C15H9BrClF4IAg3 (P-1, #2) | ML-r2SCAN+rVV10 | estimated Eg^dir (with SOC): 2.36 eV
PbS3O10 (Pbcn, #60) | ML-r2SCAN meta-GGA | estimated Eg^dir (with SOC): 4.96 eV
ZnGa2TiO6 (R-3m, #166) | ML-r2SCAN meta-GGA | estimated Eg^dir (with SOC): 2.84 eV
Sr2I3Cl (C2/m, #12) | ML-HSE06 hybrid DFT | estimated Eg^dir (with SOC): 4.71 eV
Sr4Zr2SnO10 (Cm, #8) | ML-GW (G0W0 from r2SCAN) | estimated Eg^dir (with SOC): 5.98 eV
KBiGeO4 (C2/m, #12) | ML-GW (G0W0 from r2SCAN) | estimated Eg^dir (with SOC): 4.88 eV
CuC12N4H8Br2 (P-1, #2) | ML-r2SCAN+rVV10 | estimated Eg^dir (with SOC): 1.33 eV
K2TlAs (Amm2, #38) | ML-HSE06 hybrid DFT | estimated Eg^dir (with SOC): 0.47 eV
WMoSe2S2 (P-3m1, #164) | ML-HSE06 hybrid DFT | estimated Eg^dir (with SOC): 1.28 eV
BiTaO4 (I4_1md, #109) | ML-HSE06 hybrid DFT | estimated Eg^dir (with SOC): 3.30 eV
Y4Pt4Cl21F7 (Aem2, #39) | ML-r2SCAN meta-GGA | estimated Eg^dir (with SOC): 1.75 eV
BaNbF7 (P2_1/m, #11) | ML-HSE06 hybrid DFT | estimated Eg^dir (with SOC): 6.85 eV